ML-r²SCAN gives orthorhombic BaPtBi (Pnma, no. 62) a reflectance at the dip of 33.6 %.

ML-r²SCAN predicts that rhombohedral IrAs₆Ge₃ (R3, no. 146) has a reflectance at the dip of 44.1 %.